## Ca₅Sb₃/ZnSe(110) stack
ML-r2SCAN results
interface energy: -1.2 J/m²

## Pnma CaSnO3(001) on I-42m Zr3GeO8(101)
ML-r2SCAN+rVV10 results
remark: this method failed a lab check
work of separation: 2.0 J/m²

## BiMoF₆ [#148]
ML-HSE06 results
electronic permittivity: 2.6

## Ta₅Ge₃ [#140]
ML-r2SCAN results
energy of formation: -0.4 eV/atom

## Fm3̄m LaSb(100)/Pna2₁ CdP₂(100) interface
ML-r2SCAN+rVV10 results
remark: this method failed a lab check
work of separation: 0.7 J/m²

## YPt [Cmcm]
ML-r2SCAN results
phonon-limited resistivity at 300 K: 14 μΩ cm

## (101̄1) Tl₃GeTe₃ surface [#148], from the bulk band edges
ML-r2SCAN+rVV10 results
ionization energy: 4.5 eV

## Ba2GaSbO6 [Fm-3m]
ML-r2SCAN results
electronic permittivity by r2SCAN: 4.5

## (113) La₃AgIn surface [#63]
ML-r2SCAN results
work function: 3.1 eV

## Ni₂CoSeO₆ [#159]
ML-HSE06 results
estimated band gap: 2.8 eV

## C₁₆H₁₂MnN₂O₄ [#2]
ML-HSE06 results
estimated band gap: 2.7 eV

## amorphous Ge60Mg6Se22Te12
ML-r2SCAN+rVV10 results
remark: a learned potential made the glass
density: 5.0 g/cm³

## melt-quenched amorphous In₂O₃-Al₂O₃-SiO₂ (molar ratio 36.5:22.2:41.3)
ML-r2SCAN+rVV10 results
remark: a learned potential made the glass
density: 4.7 g/cm³

## Ti₃Pd₅/Si(111) stack, with segregated Mo
ML-r2SCAN results
interface energy: 0.0 J/m²

## LaMgPO [#129]
ML-r2SCAN results
shear modulus: 42 GPa

## La0.5Y0.5Al0.25Sc0.75O3/Ba0.5Pb0.5TiO3 on K0.5Ag0.5NbO3(001)
an ML model of a dielectric-dependent hybrid + SOC results
remark: this method failed a lab check
electron barrier from the first layer into the second: -3.0 eV